Output of a DFT surrogate.

compound, symmetry, system, functional, mean κ_lat at 300 K with no phonon–isotope scattering (r2SCAN phonon BTE) [W/(m K)]
InNaSb4, Pnma, temperature: 300, ML-r2SCAN+rVV10, 0.71